Surrogate-model predictions

## α-Al2O3, Be_Al-V_Al complex
ML-HSE06 results
stabilization energy of the pair in Be_Al(+1) + v_Al(+1) → Be_Al–v_Al(+2): 0.93 eV

## polar orthorhombic HfO2, Sr on Hf's site next to interstitial K
ML-estimated HSE06 results
energy lowering upon pairing, Sr_Hf(-2) + K_i(-1) → Sr_Hf–K_i(-3): 0.3 eV